LaNi4Sn6 (I-42m) by ML-r2SCAN meta-GGA -> energy of the lowest-lying plasmon 13.9 eV
Ag2TbY (No. 123) by ML-r2SCAN meta-GGA -> energy of the lowest-lying plasmon 11.2 eV
Co5Ta (No. 65) by ML-r2SCAN meta-GGA -> energy of the lowest-lying plasmon 15.9 eV
Mg9RuTi3Y (No. 107) by ML-r2SCAN meta-GGA -> energy of the lowest-lying plasmon 12.5 eV